Neural-network predictions for possibly hypothetical materials (not first-principles results)

ML-r²SCAN with HSE06's shift run on amorphous germanium-antimony-tellurium-selenium (42 at.% Ge, 11 at.% Sb, 24 at.% Te and 23 at.% Se) (remark: a learned potential made the glass; this method failed a lab check) finished: estimated Tauc bandgap Eg = 0.51 eV
ML-r²SCAN with HSE06's shift run on amorphous Ga39Sb23As23Se15 (remark: a learned potential made the glass; this method failed a lab check) finished: estimated Tauc bandgap Eg = 0.62 eV
ML-r²SCAN with HSE06's shift run on amorphous La-doped Ta2O5 (11 cation % La) (remark: a learned potential made the glass; this method failed a lab check) finished: estimated Tauc bandgap Eg = 4.70 eV
ML-r²SCAN with HSE06's shift run on amorphous Si18.5Al14.7La8.8O29N29 (remark: a learned potential made the glass; this method failed a lab check) finished: estimated Tauc bandgap Eg = 4.50 eV
ML-r²SCAN with HSE06's shift run on amorphous Ta-Bi-Ba-O (cation ratio Ta:Bi:Ba = 75:13:12) (remark: a learned potential made the glass; this method failed a lab check) finished: estimated Tauc bandgap Eg = 4.49 eV
ML-r²SCAN with HSE06's shift run on amorphous Al71Ta23La6 oxide (remark: a learned potential made the glass; this method failed a lab check) finished: estimated Tauc bandgap Eg = 5.15 eV
ML-r²SCAN with HSE06's shift run on amorphous Ti/Zr/Si-doped Ga2O3 (14 cation % Ti, 4 cation % Zr and 3 cation % Si) (remark: a learned potential made the glass; this method failed a lab check) finished: estimated Tauc bandgap Eg = 4.15 eV
ML-r²SCAN with HSE06's shift run on amorphous Te74Sr20O6 oxide (remark: a learned potential made the glass; this method failed a lab check) finished: estimated Tauc bandgap Eg = 3.73 eV